Estimates from a network trained on simulations for known or invented materials (not first-principles results):

When non-crystalline calcium-tantalum-carbon (65 at.% Ca, 13 at.% Ta and 22 at.% C) is calculated with ML-DFT (r2SCAN) (remark: a learned potential made the glass), the average CN is 11.3.

When hafnium-nitrogen-oxygen-hydrogen glass (79 at.% Hf, 9 at.% N, 7 at.% O and 5 at.% H, ρ = 2.369 g/cm³) is calculated with ML-r2SCAN+rVV10 (remark: a learned potential made the glass; the potential biases the coordination), the average CN is 7.8.

When arsenic-nitrogen-tellurium glass (27 at.% As, 46 at.% N and 27 at.% Te) is calculated with ML-r2SCAN+rVV10 (remark: a learned potential made the glass), the average CN is 3.4.

When germanium-antimony-tellurium-selenium glass (20 at.% Ge, 22 at.% Sb, 48 at.% Te and 10 at.% Se) is calculated with ML-r2SCAN+rVV10 (remark: a learned potential made the glass), the average CN is 2.7.

We ran ML-r2SCAN+rVV10 on lanthanum-nitrogen-hydrogen glass (61 at.% La, 17 at.% N and 22 at.% H, ρ = 2.402 g/cm³) (remark: a learned potential made the glass; the potential biases the coordination) and found that its average CN is 7.1.

We ran ML-DFT (r2SCAN) on amorphous Fe72Si17P11 (remark: a learned potential made the glass) and found that its average CN is 12.2.

We ran ML-r2SCAN+rVV10 on barium-germanium-antimony-selenium glass (24 at.% Ba, 16 at.% Ge, 44 at.% Sb and 16 at.% Se) (remark: a learned potential made the glass) and found that its average CN is 4.4.

When Si₀.₁₅₁B₀.₁₆₄N₀.₆₈₅:H glass (27 at.% H, ρ = 2.708 g/cm³) is calculated with ML-r2SCAN+rVV10 (remark: a learned potential made the glass; the potential biases the coordination), the average CN is 3.4.

When non-crystalline tantalum-carbon (68 at.% Ta and 32 at.% C, ρ = 2.680 g/cm³) is calculated with ML-r2SCAN+rVV10 (remark: a learned potential made the glass; the potential biases the coordination), the average CN is 7.2.

When amorphous Si33As22Se45 is calculated with ML-r2SCAN+rVV10 (remark: a learned potential made the glass), the average CN is 2.9.

When barium-antimony-tellurium-selenium glass (12 at.% Ba, 25 at.% Sb, 32 at.% Te and 31 at.% Se) is calculated with ML-r2SCAN+rVV10 (remark: a learned potential made the glass), the average CN is 3.1.

We ran ML-DFT (r2SCAN) on non-crystalline cobalt-zirconium-aluminum-tantalum (62 at.% Co, 16 at.% Zr, 15 at.% Al and 7 at.% Ta) (remark: a learned potential made the glass) and found that its average CN is 12.4.

We ran ML-r2SCAN+rVV10 on SiB₀.₄₁₉C₀.₉₀₇ glass (ρ = 1.547 g/cm³) (remark: a learned potential made the glass; the potential biases the coordination) and found that its average CN is 3.8.

We ran ML-r2SCAN+rVV10 on indium-tellurium-selenium glass (14 at.% In, 4 at.% Te and 82 at.% Se) (remark: a learned potential made the glass) and found that its average CN is 2.6.

We ran ML-r2SCAN+rVV10 on amorphous Ge42Si10Sb14Te34 (remark: a learned potential made the glass) and found that its average CN is 3.2.

When amorphous Ge54Sn8Se38 is calculated with ML-r2SCAN+rVV10 (remark: a learned potential made the glass), the average CN is 3.3.

When barium-antimony-selenium glass (7 at.% Ba, 21 at.% Sb and 72 at.% Se) is calculated with ML-r2SCAN+rVV10 (remark: a learned potential made the glass), the average CN is 2.7.

When tin-sulfur glass (16 at.% Sn and 84 at.% S) is calculated with ML-r2SCAN+rVV10 (remark: a learned potential made the glass), the average CN is 2.5.

When SiB₈.₃₇₅C₁.₅N₁.₆₂₅ glass (ρ = 2.797 g/cm³) is calculated with ML-r2SCAN+rVV10 (remark: a learned potential made the glass; the potential biases the coordination), the average CN is 4.7.

We ran ML-r2SCAN+rVV10 on gallium-indium-silicon-sulfur glass (17 at.% Ga, 8 at.% In, 11 at.% Si and 64 at.% S) (remark: a learned potential made the glass) and found that its average CN is 3.0.

When non-crystalline molybdenum-phosphorus (84 at.% Mo and 16 at.% P) is calculated with ML-DFT (r2SCAN) (remark: a learned potential made the glass), the average CN is 12.4.

We ran ML-DFT (r2SCAN) on amorphous Zr48N37Ta11C4 (remark: a learned potential made the glass) and found that its average CN is 10.1.

We ran ML-DFT (r2SCAN) on non-crystalline iron-zirconium-phosphorus (59 at.% Fe, 23 at.% Zr and 18 at.% P) (remark: a learned potential made the glass) and found that its average CN is 12.0.

We ran ML-r2SCAN+rVV10 on amorphous B54H26N20 at 2.078 g/cm³ (remark: a learned potential made the glass; the potential biases the coordination) and found that its average CN is 4.6.

We ran ML-DFT (r2SCAN) on non-crystalline nickel-iridium-tantalum-phosphorus (48 at.% Ni, 18 at.% Ir, 8 at.% Ta and 26 at.% P) (remark: a learned potential made the glass) and found that its average CN is 11.1.

We ran ML-r2SCAN+rVV10 on germanium-antimony-tellurium-selenium glass (26 at.% Ge, 14 at.% Sb, 32 at.% Te and 28 at.% Se) (remark: a learned potential made the glass) and found that its average CN is 2.7.

We ran ML-DFT (r2SCAN) on non-crystalline tungsten-silicon-boron (67 at.% W, 8 at.% Si and 25 at.% B) (remark: a learned potential made the glass) and found that its average CN is 11.8.

We ran ML-DFT (r2SCAN) on non-crystalline cobalt-nickel-yttrium (62 at.% Co, 26 at.% Ni and 12 at.% Y) (remark: a learned potential made the glass) and found that its average CN is 12.2.

We ran ML-r2SCAN+rVV10 on antimony-tellurium-selenium-sulfur glass (36 at.% Sb, 9 at.% Te, 9 at.% Se and 46 at.% S) (remark: a learned potential made the glass) and found that its average CN is 2.5.

When potassium-selenium glass (28 at.% K and 72 at.% Se) is calculated with ML-r2SCAN+rVV10 (remark: a learned potential made the glass), the average CN is 3.4.

When tin-carbon-nitrogen glass (55 at.% Sn, 26 at.% C and 19 at.% N, ρ = 2.580 g/cm³) is calculated with ML-r2SCAN+rVV10 (remark: a learned potential made the glass; the potential biases the coordination), the average CN is 3.5.

We ran ML-DFT (r2SCAN) on amorphous Y72Sr25Nb3 (remark: a learned potential made the glass) and found that its average CN is 11.8.